Estimates from a network trained on simulations:

SnHfSr2O6 [P2_1/m, no. 11], (201) surface plane | ML-r2SCAN meta-GGA | surface energy: 1.38 J m-2
Zn2B2Si6C7O3 [P-3m1, no. 164], (10-10) surface plane | ML-r2SCAN+rVV10 | surface energy: 2.86 J m-2
Cu3AsSe2S2 [C2, no. 5], (100) surface plane | ML-r2SCAN+rVV10 | surface energy: 0.48 J m-2
Mg2FeSbO6 [P-1], (001) surface | ML-r2SCAN+U | surface energy: 1.24 J m-2
Sc2Pt4GaAl [P-3m1], (10-12) surface | ML-r2SCAN meta-GGA | surface energy: 1.57 J m-2
HfZnKSe3 [Cmcm, no. 63], (131) surface plane | ML-r2SCAN meta-GGA | surface energy: 0.32 J m-2
WNaSbO6 [Imma, no. 74], (011) surface plane | ML-r2SCAN meta-GGA | surface energy: 1.06 J m-2
Ag2TeS3 [P2_1/c, no. 14], (110) surface plane | ML-r2SCAN meta-GGA | surface energy: 0.26 J m-2